Values estimated by a neural network (not simulated directly).

crystal  space group  system  functional  remark  result
hexagonal vanadium chromium boride (V9Cr4B)  P63/mmc  -  ML-DFT-LDA  -  shear modulus 94 GPa
Na(110) on MgGeO3(110)  -  -  ML-r²SCAN+rVV10  this method failed a lab check  work of separation 0.80 J/m²
LaIr2/AlN(0001) interface  -  -  ML-r2SCAN meta-GGA  -  interface energy 1.83 J/m²
tetragonal BaCuSF  P4/nmm  lanthanum atom occupying a copper lattice site (La_Cu), under the most favorable growth conditions for the defect  ML-r²SCAN with HSE06 band edges  further charges may be stable  formation energy with Fermi level in mid gap 5.32 eV
bilayer SnTeO  -  -  ML-r²SCAN+rVV10  this method failed a lab check  work of separation 0.305 J/m²
monoclinic CrN3·6H2O  C2/c  -  ML-HSE06 hybrid DFT  -  estimated band gap 5.21 eV
Y3Bi2Te  I4/mmm  -  ML-r2SCAN meta-GGA  -  formation energy -1.29 eV per atom
TiN(100) on Cu2SiS3(010), fit 2  -  -  ML-r²SCAN+rVV10  this method failed a lab check  work of separation 0.93 J/m²
CaLaNaTe3  P21/m  -  ML-r²SCAN+rVV10  -  estimated band gap 1.38 eV
MnAs4Se7  C2/m  -  ML-r²SCAN+rVV10  -  mean electron effective mass 0.207 electron masses
monoclinic ruthenium platinum phosphide (RuPtP4)  P21/c  -  ML-r2SCAN meta-GGA  -  formation energy -0.68 eV per atom
tetragonal ZrGeTe  P4/nmm  neutral germanium vacancy (V_Ge), Ge-rich growth conditions  ML-r2SCAN meta-GGA  -  formation energy 1.87 eV
Ag  -  dilute In solute  ML-r2SCAN meta-GGA  -  heat of solution from its element -0.28 eV
triclinic Pu(O2)F2  P-1  -  ML-r²SCAN+rVV10  without LO-TO splitting  highest zone-center phonon frequency 1220 cm⁻¹
Cmcm LaRh(111) on I41/a SrMoO4(112)  -  -  ML-r²SCAN+rVV10  this method failed a lab check  work of separation 1.19 J/m²
amorphous 63HfO2–21.2Y2O3–15.8La2O3 (mol%)  -  -  ML-r²SCAN+rVV10  a learned potential made the glass  formation energy -3.77 eV/atom
monoclinic Cs2TeSe4  C2/m  -  ML-HSE06 hybrid DFT  -  estimated band gap 1.65 eV
orthorhombic calcium zirconium germanide (Ca2Zr3Ge4)  Pnma  (001) surface  ML-DFT-LDA  -  work function 3.61 eV
cubic intermetallic Ti6CuGa  F4132  -  ML-r2SCAN meta-GGA  -  plasma frequency 2.02 eV
LaS(100) on BeO(11-20)  -  -  ML-r²SCAN+rVV10  this method failed a lab check  work of separation 0.54 J/m²
KAs(001) deposited on Ba2SnO4(001)  -  -  ML-r²SCAN+rVV10 with HSE06 band edges  -  valence offset (film less substrate) 2.66 eV
orthorhombic BaTeO4  Pbcn  -  ML-r2SCAN meta-GGA  -  electronic permittivity by r2SCAN 3.21
MnPd(101)/cubic ZnS(110) Schottky contact, fit 2  -  -  ML-r²SCAN+rVV10 with HSE06 band edges  this method failed a lab check  electron barrier 1.25 eV
rhombohedral Ba4SrMn2CrO12  R3m  evaluated at temperature T = 300 K  ML-r²SCAN+U  -  isotopically pure lattice thermal conductivity 1.32 W/(m K)